Surrogate-model predictions

hexagonal Dy(101̄0) on top of anti-PbCl2-type Cs₂S(100) by ML-estimated r2SCAN+rVV10 (remark: this method failed a lab check: work of separation) => interfacial work of separation 0.69 J/m²
B2 VTc(111) on top of bcc V(110) by ML-estimated r2SCAN+rVV10 => interfacial work of separation 5.17 J/m²
Fm-3m Ni(110) on I4/mmm Ba2ZrO4(110) by ML-estimated r2SCAN+rVV10 (remark: this method failed a lab check: work of separation) => interfacial work of separation 1.41 J/m²
orthorhombic SrCaGe(001) on top of cubic CaS(100) by ML-estimated r2SCAN+rVV10 => interfacial work of separation 0.62 J/m²